Estimated by a model fitted to DFT

Task: estimate the ML-predicted HSE06 result for N on C's site next to interstitial Na in 4H-SiC.
Answer: binding energy with the Fermi level at mid-gap -0.52 eV